Machine-learning estimates, not calculations

monoclinic HfO2 in P21/c, Fe on Hf's site next to K on Hf's site; ML-predicted hybrid DFT (HSE06) (remark: shallow levels aren't counted); transition level above valence band (-1/-2): 1.39 eV
4H-SiC in P63mc, interstitial Be next to interstitial H; ML-predicted hybrid DFT (HSE06) (remark: shallow levels aren't counted); transition level above valence band (+3/+1): 0.3 eV